# Predictions of a model fitted to DFT for materials that may not exist (not first-principles results)

C2/c Ta2O5(100) on P4/mmm CoPt(001), fit 2 by ML-r2SCAN+rVV10 → shortest distance across 1.98 Å
hexagonal Cr₂AlC(0001) deposited on monoclinic Sc₂Si₂O₇(010) by ML-r2SCAN+rVV10 → shortest distance across 2.01 Å